Estimates, from a fitted model

In Sr4Y2Tm4Se6O7, ML-estimated Hill shear modulus is 38.4 GPa. In AgS3, ML-estimated Hill shear modulus is 10.8 GPa.